Neural-network predictions for materials that may not exist

ML-r2SCAN+D4 predicts that the (100) surface of Si2SnC2S2 (C2/m) has a γ_surf of 0.10 J m⁻².
ML-r2SCAN+rVV10 gives Fm-3m TbN(100) on F-43m AlAs(110) (remark: this method failed a lab check) a work of separation per unit area of 0.89 J m⁻².